# Surrogate-model predictions for known or invented materials

1. cubic palladium scandium oxide Pd2Sc2O7 (space group Fd-3m), (111) slab: ML-r2SCAN meta-GGA γ_surf 1.7 J/m2
2. Sr2Al2Zn2Ga3Pd (space group Cccm): ML-r2SCAN meta-GGA bulk modulus 65 GPa
3. NiMoO4 (space group P-1): ML-r2SCAN meta-GGA electronic dielectric permittivity εel (r2SCAN meta-GGA) 5.0
4. orthorhombic magnesium hafnium oxide MgHf2O5 (space group Cmcm), v_O defect: ML-HSE06 hybrid DFT (remark: further charges may be stable) ε(0/1+) − Ev 4.4 eV